formula & space group & method & static k value \\
\hline
BaZrSi₃O₉ & P6̄c2 & ML-r2SCAN meta-GGA & 8.8 \\
GdVGa9N3O13 & Pm & ML-r2SCAN and HSE06 & 12.1 \\
CuFe(BO₃)₂ & R3̄ & ML-r2SCAN+U, with HSE06's ε∞ & 15.0 \\
Rb₅Ag₂Pb₆I₁₉ & I4̄ & ML-r2SCAN+rVV10 & 20.5 \\
K₅VO₇ & Amm2 & ML-r2SCAN meta-GGA & 6.9 \\
Mg2InVO6 & R3 & ML-HSE06 hybrid DFT & 22.9 \\
NaSSe₂ & P2/c & ML-r2SCAN meta-GGA & 10.0 \\
CaTa₂O₆ & C2/m & ML-r2SCAN meta-GGA & 12.8 \\
ZrFeIrAl & F4̄3m & ML-r2SCAN meta-GGA & 50.5 \\
BeInGaO4 & R3m & ML-r2SCAN meta-GGA & 10.5 \\
BaSi₂O₅ & C2/c & ML-PBE0 & 8.0 \\
SmLuMgO₄ & Pm & ML-r2SCAN and HSE06 & 19.5 \\
KNaEuTaO₅ & P4/nmm & ML-r2SCAN and HSE06 & 12.0 \\
RbNaLu2O4 & P63/mmc & ML-r2SCAN+U, with HSE06's ε∞ & 13.1 \\
ScAgTe₂ & P4̄2₁m & ML-r2SCAN meta-GGA & 25.2 \\
BaSr2F7 & C2/m & ML-r2SCAN0 & 9.4 \\
Ca₆BeCo₂RhO₁₂ & P2₁ & ML-r2SCAN+U and HSE06 & 16.2 \\
Rb₂Mo₆Br₇Cl₉ & P3̄ & ML-r2SCAN+U and HSE06 & 6.35 \\
Li₂ZnSiSe₄ & P1 & ML-r2SCAN meta-GGA & 7.7 \\
Fe₂GaO₄ & C2/c & ML-r2SCAN+U and HSE06 & 15.2 \\
RbCa₂AlSe₄ & P6₃/mmc & ML-r2SCAN meta-GGA & 9.2 \\
Rb2Mg7Al6SnPo15 & P63/mmc & ML-r2SCAN meta-GGA & 14.0 \\
AgGaI4 & I-4 & ML-r2SCAN and r2SCAN+rVV10 & 6.08 \\
Na₂Ti(OH)₆ & P3̄ & ML-r2SCAN and r2SCAN+rVV10 & 9.6 \\